At the ML-r2SCAN level, amorphous SiO$_2$ with a Ni$_3$Cr overlayer (remark: a learned potential made the glass; this method failed a lab check) shows a metal gate effective work function of 4.34 eV.